Estimates for ideal, clean interfaces

crystal, theory, remark, work of separation W_sep [J m⁻²]
cubic Ir(111) on top of tetragonal SrCu₂O₂(100), ML-estimated r2SCAN+rVV10, this method failed a lab check: work of separation, 1.98
cubic YIr₂(100) on top of cubic LiBr(100), ML-estimated r2SCAN+rVV10, this method failed a lab check: work of separation, 0.69
Pm-3m SrTl(100) on F-43m BeSe(110), ML-estimated r2SCAN+rVV10, this method failed a lab check: work of separation, 0.79
fluorite ThO₂(110) on top of mullite-type Bi₂Al₄O₉(010), ML-estimated r2SCAN+rVV10, -, 0.9
monoclinic Ni₃Sn₄(100) on top of cubic PtSn₂(111), ML-estimated r2SCAN+rVV10, -, 1.95
SiO₂(001) (P4₁2₁2) on top of rhombohedral NaHF₂(01-12), ML-estimated r2SCAN+rVV10, -, 1.48
P6/mmm ThNi2(0001) on Pm-3m ThRh3(100), ML-estimated r2SCAN+rVV10, -, 4.69
P4/mmm Sr2Nb5O9(001) on I4/mmm La2BiO2(101), ML-estimated r2SCAN+rVV10, -, 1.1